Q: What does ML-r2SCAN meta-GGA give for Be in the Ta matrix (T = 500 K)?
A: The intergranular segregation free energy is -1.78 eV.

Task: estimate the ML-r2SCAN meta-GGA result for Mn3CdGePd12Pt11 in P4/mmm.
Answer: estimated VBM–CBM gap 0.00 eV

Q: What does ML-r²SCAN with HSE06 band edges give for a Ca vacancy defect in Ca4Cu2P8Si2Zn3 in P-1 (remark: further charges may be stable)?
A: The (0/−1) CTL above the VBM is 0.01 eV.

Task: estimate the ML-r2SCAN meta-GGA result for NaNdO6PbRh in P2_1 (remark: without LO-TO splitting).
Answer: top zone-centre optical mode 645 cm⁻¹